Approximate values from a learned model for known or invented materials (not calculations).

ML-r²SCAN+rVV10 run on Cr₂Hf₂BaS (space group P4/mmm) finished: reflectance (550 nm) = 46.3 %
ML-r²SCAN + SOC run on AgTlK₂Se₂ (space group Cmcm) finished: valence spin splitting = 0.00 meV
ML-r²SCAN+rVV10 run on LiZnP (110)/BaMg₂Bi₂ (0001) finished: shortest distance across = 2.53 Å
ML-r²SCAN+rVV10 run on InYGeS₄ (space group P2₁) finished: universal anisotropy index = 1.03
ML-r²SCAN+rVV10 with HSE06 band edges run on BeS (110)/La₂O₂S (011̄1) interface finished: conduction offset (film less substrate) = 0.24 eV
ML-r²SCAN run on AlGa₅Ti₆ (space group C2/m) finished: permittivity at 633 nm (ε1) = 2.5
ML-r²SCAN+rVV10 run on NSe (space group P21/c) finished: predicted least direct gap slope with log volume = 0.80 eV
ML-r²SCAN+rVV10 run on C2H6Bi2 (space group C2/c) finished: cohesive energy = 3.45 eV/atom